Machine-learning estimates (not first-principles results).

With ML-r2SCAN+rVV10 with HSE06 band edges, we obtain for I4/mcm TiSb₂ (101) deposited on Pmc2₁ InGaN₂ (010) [wurtzite (10-10)] (remark: this method failed a lab check) an Ec − EF at the interface of -0.12 eV. With ML-r2SCAN+rVV10 with HSE06 band edges, we obtain for P6̄m2 LiPd (101̄1) deposited on R3̄ Ba₂BiSbO₆ (101̄4), fit 2 (remark: this method failed a lab check) an Ec − EF at the interface of 0.79 eV. Calculations on Pnnm Ti₂Se (010) deposited on Pnma SrY₂O₄ (100) with ML-r2SCAN+rVV10 with HSE06 band edges (remark: this method failed a lab check) yield an Ec − EF at the interface of 1.70 eV. Calculations on P3̄m1 TiTe₂ (0001) deposited on Fm3̄m NaBr (110) with ML-r2SCAN+rVV10 with HSE06 band edges (remark: this method failed a lab check) yield an Ec − EF at the interface of 3.44 eV. Calculations on Fm3̄m TiN (100) deposited on P4/nmm Ba₂OTe (001) with ML-r2SCAN+rVV10 with HSE06 band edges (remark: this method failed a lab check) yield an Ec − EF at the interface of 0.27 eV. Calculations on I4/mmm NbGa₃ (001) deposited on Fm3̄m CaF₂ (111) with ML-r2SCAN+rVV10 with HSE06 band edges (remark: this method failed a lab check) yield an Ec − EF at the interface of 3.10 eV. With ML-r2SCAN+rVV10 with HSE06 band edges, we obtain for R32 Ni₃Se₂ (101̄1) deposited on Fddd RuAl₂ (001) (remark: this method failed a lab check) an Ec − EF at the interface of 0.78 eV. With ML-r2SCAN+rVV10 with HSE06 band edges, we obtain for P63/mmc Os(0001) on P63mc AlN(0001)A, fit 2 (remark: this method failed a lab check) an Ec − EF at the interface of 3.15 eV. Calculations on Fd3̄m ScNi₂ (100) deposited on P4/nmm BaHfN₂ (001) with ML-r2SCAN+rVV10 with HSE06 band edges (remark: this method failed a lab check) yield an Ec − EF at the interface of 0.16 eV. With ML-r2SCAN+rVV10 with HSE06 band edges, we obtain for Im-3m W(100) on Fddd Ag2SO4(111) (remark: this method failed a lab check) an Ec − EF at the interface of 0.60 eV. Calculations on Pm-3m Ni3Si(100) on Fm-3m CdF2(111) with ML-r2SCAN+rVV10 with HSE06 band edges (remark: this method failed a lab check) yield an Ec − EF at the interface of 0.47 eV. With ML-r2SCAN+rVV10 with HSE06 band edges, we obtain for Cmcm Y₃Ge₄ (001) deposited on Fm3̄m K₂S (110) (remark: this method failed a lab check) an Ec − EF at the interface of 0.62 eV.